Surrogate-model predictions

## α-Al2O3, Ca replacing an Al atom paired with interstitial Co
estimated HSE06 results
binding energy, neutral complex from neutral partners: 6.45 eV

## 4H-SiC, Al atom occupying a Si site next to a Ni_i interstitial
ML-estimated HSE06 results
pair binding energy (Al_Si(-1) + Ni_i(+2) → Al_Si–Ni_i(+1)): 1.36 eV

## alpha-quartz SiO2, Li occupying one Si site adjacent to the F_O substitutional defect
surrogate HSE06 results
binding energy of the neutral pair: 6.73 eV

## beta-Ga2O3 (C2/m), Mg-on-Ga substitution in the first coordination shell of Lu on the Ga sublattice
estimated HSE06 results
complex binding energy for total charge -1: 0.04 eV

## monoclinic ZrO2, Sc on the Zr site next to a V_Zr vacancy
ML-predicted HSE06 results
binding energy (positive if they attract) (Sc_Zr(-1) + v_Zr(-1) → Sc_Zr–v_Zr(-2)): 0.04 eV

## monoclinic HfO2, complex of a C_O substitution and a Co interstitial
surrogate HSE06 results
stabilization energy of the pair in C_O(+4) + Co_i(+2) → C_O–Co_i(+6): -1.18 eV

## HfSiO4 (I41/amd), Zr on Hf's site next to interstitial K
ML-HSE06 results
binding energy for Zr_Hf(0) + K_i(-1) → Zr_Hf–K_i(-1): 0.53 eV

## bromellite (BeO), nearest-neighbor pair of an extra, interstitial sodium atom and an indium atom occupying a beryllium site
surrogate HSE06 results
equilibrium binding energy at mid-gap: -0.73 eV